orthorhombic Bi2ThHfO7 (space group Cmcm), neutral bismuth vacancy, Bi-rich limit by ML-r²SCAN → formation energy 5.13 eV
amorphous Bi2O3-TeO2-GeO2 (37.9 mol% Bi2O3 and 8.3 mol% GeO2, balance TeO2) by ML-r2SCAN with HSE06's shift (remark: a learned potential made the glass; this method failed a lab check) → predicted Tauc gap 3.49 eV
orthorhombic CrFe4Si2 (space group Pnnm), Fe–Si antisite pair, charge: 0 by ML-r²SCAN → energy to exchange two nearby atoms 0.82 eV
(105)-oriented tetragonal YSc(PO4)2 surface (space group I-4m2), from the bulk band edges by ML-HSE → ionization energy 8.84 eV
monoclinic Y6Ta4Cu2Sb2O17 (space group Cm), oxygen vacancy by ML-DD-RSH-CAM (remark: further charges may be stable) → transition level above valence band (0/-1) 1.19 eV
amorphous Ge87As13 by ML-HSE (remark: a learned potential made the glass) → predicted gap without tail states 1.53 eV
amorphous Sr0.55Ge0.33Ta0.12O1.19N0.21 by ML-r²SCAN (remark: a learned potential made the glass) → formation energy -2.55 eV/atom
orthorhombic ScZnAg2Se4O16 (space group P2_12_12_1) by ML-r²SCAN → formation energy -1.01 eV per atom
monoclinic Nd3O3(SbO4) (space group P2_1/c), temperature: 300 by ML-r²SCAN → mean lattice thermal conductivity with one isotope of each element at 300 K by the Boltzmann equation in r2SCAN 2.46 W/(m K)
PbTiO3–K0.5Na0.5Ta0.25Nb0.75O3 heterointerface (substrate: CaHfO3(001)) by an ML model of a dielectric-dependent hybrid + spin-orbit coupling (remark: this method failed a lab check) → electron barrier from the first layer into the second -0.28 eV
CuZnNbO5 (space group P63cm) by ML-r²SCAN → formation energy -1.75 eV per atom
amorphous SiO2–HfO2 dielectric stack incorporating a layer of Ag–Y–O with cation fractions of 75% Ag and 25% Y by ML-r²SCAN (remark: a learned potential made the glass; this method failed a lab check; the HfO2 is largely crystalline) → threshold shift -0.892 V